Caption: MgS0.98Al0.02 (No. 225) unit cell. ML-estimated high-frequency dielectric constant: 5.3.
Caption: TeO (tellurium monoxide) unit cell. ML-estimated high-frequency dielectric constant: 8.9.
Caption: F21Fe2Ge2I3 unit cell. ML-estimated high-frequency dielectric constant: 2.96.